Compound  Functional  Remark  Estimated Tauc gap energy E_T [eV]
melt-quenched amorphous Zr–Y–Hf–O–N (19.5 at.% Zr, 10.7 at.% Y, 8 at.% Hf, 43.3 at.% O and 18.5 at.% N)  ML-r²SCAN with HSE06's shift  a learned potential made the glass; this method failed a lab check  3.47
melt-quenched amorphous Si–Al–O (25.2 at.% Si, 9.8 at.% Al and 65 at.% O)  ML-r²SCAN with HSE06's shift  a learned potential made the glass; this method failed a lab check  6.70
amorphous Sb45Ag18S37  ML-r²SCAN with HSE06's shift  a learned potential made the glass; this method failed a lab check  0.59
melt-quenched amorphous Al–Si–Sr–O (23.3 at.% Al, 9.5 at.% Si, 6.7 at.% Sr and 60.6 at.% O)  ML-r²SCAN with HSE06's shift  a learned potential made the glass; this method failed a lab check  5.88
melt-quenched amorphous In–Zr–W–O (14.4 at.% In, 9.5 at.% Zr, 8.9 at.% W and 67.2 at.% O)  ML-r²SCAN with HSE06's shift  a learned potential made the glass; this method failed a lab check  3.98
amorphous Hf76C13Zr8Pb3 oxide  ML-r²SCAN with HSE06's shift  a learned potential made the glass; this method failed a lab check  5.05
melt-quenched amorphous Si–La–Ti–O (15.4 at.% Si, 10.5 at.% La, 9.1 at.% Ti and 64.9 at.% O)  ML-r²SCAN with HSE06's shift  a learned potential made the glass; this method failed a lab check  4.55
amorphous Si86Y8Ti6 oxynitride with 79% N  ML-r²SCAN with HSE06's shift  a learned potential made the glass; this method failed a lab check  3.54
melt-quenched amorphous GaSiTeS (atomic ratio Ga:Si:Te:S = 49:15:29:7)  ML-r²SCAN with HSE06's shift  a learned potential made the glass; this method failed a lab check  0.92
melt-quenched amorphous La–Al–Hf–O (26.8 at.% La, 9.9 at.% Al, 2.8 at.% Hf and 60.6 at.% O)  ML-r²SCAN with HSE06's shift  a learned potential made the glass; this method failed a lab check  5.30
melt-quenched amorphous Zn–Al–Ta–O (32.1 at.% Zn, 8 at.% Al, 4.5 at.% Ta and 55.4 at.% O)  ML-r²SCAN with HSE06's shift  a learned potential made the glass; this method failed a lab check  3.27
melt-quenched amorphous AsTeS (atomic ratio As:Te:S = 11:38:51)  ML-r²SCAN with HSE06's shift  a learned potential made the glass; this method failed a lab check  0.91
melt-quenched amorphous W–La–Nb–Pb–O (12 at.% W, 9.2 at.% La, 6.7 at.% Nb, 2.8 at.% Pb and 69.3 at.% O)  ML-r²SCAN with HSE06's shift  a learned potential made the glass; this method failed a lab check  4.23
melt-quenched amorphous Ta–Zn–Ti–O (17.4 at.% Ta, 13.2 at.% Zn, 4.2 at.% Ti and 65.2 at.% O)  ML-r²SCAN with HSE06's shift  a learned potential made the glass; this method failed a lab check  4.45
melt-quenched amorphous GeAsTe (atomic ratio Ge:As:Te = 33:6:61)  ML-r²SCAN with HSE06's shift  a learned potential made the glass; this method failed a lab check  0.49
melt-quenched amorphous Al–Si–Zr–Hf–O–N (19.1 at.% Al, 9.7 at.% Si, 5.2 at.% Zr, 3.4 at.% Hf, 56.9 at.% O and 5.6 at.% N)  ML-r²SCAN with HSE06's shift  a learned potential made the glass; this method failed a lab check  4.96